Output of a DFT surrogate for materials that may not exist (not first-principles results)

Within an ML model of the study of adsorption in HSE06+D4 (starting from r²SCAN's structures), the (110) surface of VAsO5 (C2/c) is found to have a H adsorption energy (HSE06+D4) of -1.02 eV.
Within ML-r²SCAN+rVV10, amorphous La$_2$O$_3$-P$_2$O$_5$ (molar ratio 64:36) (remark: a learned potential made the glass) is found to have a Young's modulus E of 68 GPa.